These calculated values have been blurred a little, so none is exact.

Next is B on Si's site next to C on N's site in Si2N2O (Cmc21) (remark: B_Si–C_N can rearrange into a lower defect), where approximate r2SCAN meta-GGA puts the pair binding energy (B(Si) (q = -1) + C(N) (q = -1) → (B(Si)–C(N)) (q = -2), energy released on pairing) at about -1.1 eV.
The approximate PBE0 value of the pair binding energy (F(O) (q = +1) + N(O) (q = +2) → (F(O)–N(O)) (q = +3), energy released on pairing) for F on O's site next to N on O's site in monoclinic HfO2 (P21/c) is -0.39 eV.
Checked the approximate HSE06 hybrid DFT pair binding energy (Fermi level at the host's own trapped hole's level, energy released on pairing) for the (N(O)–V(Y)) defect complex in cubic Y2O3 (remark: the host may rearrange around v_Y(+2); a lower state of v_Y(+2) may be missing) and got 3.22 eV.
For the (In(Hf)–Ti(Hf)) defect complex in monoclinic HfO2 (P21/c), the pair binding energy (In(Hf) (q = -1) + Ti(Hf) (q = -1) → (In(Hf)–Ti(Hf)) (q = -2), energy released on pairing) at the approximate r2SCAN meta-GGA level of theory is about 0.0 eV.
The approximate HSE06 hybrid DFT number for the pair binding energy (Fermi level at the valence band maximum, energy released on pairing) of the (Be(C)–Sn(C)) defect complex in cubic diamond (C) is 6.0 eV.
If approximate r2SCAN meta-GGA is used for the (C(O)–V(O)) defect complex in monoclinic HfO2 (P21/c), the resulting pair binding energy (C(O) (q = -2) + V(O) (q = 0) → (C(O)–V(O)) (q = -2), energy released on pairing) is about 0.39 eV.
The entry for the (Zr(Hf)–H(i)) defect complex in ferroelectric orthorhombic HfO2 records the approximate HSE06 hybrid DFT pair binding energy (Zr(Hf) (q = 0) + H(i) (q = -1) → (Zr(Hf)–H(i)) (q = -1), energy released on pairing) as about 0.22 eV.
